Approximate values: calculated results with some random noise added.

As for a defect pair of substitutional carbon on the nitrogen site and substitutional germanium on the silicon site in beta-Si3N4, the association energy for p-type limit, E_F = E_v (energy released on pairing) with approximate HSE06 comes out at about 0.91 eV.
For the interface of AlxGa1−xN (x = 0.75) with In0.0625Al0.375Ga0.5625N, coherently strained to (0001)-oriented AlN, the approximate HSE06 + SOC conduction band discontinuity ΔE_c (positive if higher in the second layer) is -0.92 eV.
As for a Σ11(113) grain boundary in Cu with a vacancy at the tight site in a 2-fold supercell, the average segregation energy per defect with approximate HSE06 (Ansatz, on a learned potential's structure, coarse mesh) comes out at -0.16 eV.
Question: For diffusion of the Ga_Si-v_Si complex in 4H-SiC (-1 charge state, unpaired electrons: 2), what is the migration energy in the (0 0 1) plane in approximate HSE06? Answer: about 5.34 eV.
For a system consisting of a defect pair of substitutional hafnium on the silicon site and a missing nitrogen atom in β-Si3N4 (No. 176), the approximate PBE0 (1+/3+) charge transition level above the VBM is about 0.8 eV.
If you need the association energy for F_O^• + v_Al′′ → (F_O-v_Al)′ (energy released on pairing) for a defect pair of substitutional fluorine on the oxygen site and a missing aluminum atom in theta-Al2O3, approximate HSE06 gives about 2.1 eV.
What does approximate HSE06 give for the association energy for p-type limit, E_F = E_v (energy released on pairing) of a defect pair of substitutional sodium on the cadmium site and hydrogen at an interstitial site in zinc blende CdTe (No. 216)? about 0.31 eV.
Property: vacancy formation energy; system: diffusion of the Mo_Ni-v_Ni complex in fcc Ni; approximate r2SCAN value: about 1.41 eV.
We report the approximate HSE06 association energy for neutral defects (energy released on pairing) for a defect pair of substitutional silicon on the zinc site and substitutional tin on the zinc site in zincite (ZnO) as 0.22 eV.
The approximate r2SCAN result for the lowest obtained energy ΔE_min at 4.61 Å defect spacing and charge +2, measured from the closest-pair configuration of a defect pair of substitutional silicon on the gallium site and substitutional silicon on the gallium site in ZnGaInO4 (No. 10, long-range-ordered alloy) is about 0.43 eV.
For reference, the approximate HSE06 impurity segregation energy (interface minus bulk GaAs) for Sb in place of As at the interface of In0.25Ga0.75As on GaAs(001) (1.56×10¹⁴ per cm²) is -0.03 eV.
In this work, the association energy for neutral defects (energy released on pairing) for a defect pair of substitutional aluminum on the silicon site and substitutional carbon on the nitrogen site in beta-Si3N4 (No. 176) at the approximate HSE06 level is about 0.49 eV.
Based on approximate HSE06 + SOC, the valence band discontinuity ΔE_v (positive if higher in the first layer) for the interface of InAs with InAs1−xPx (x = 0.6875), coherently strained to (001)-oriented GaSb is estimated at about 0.1 eV.
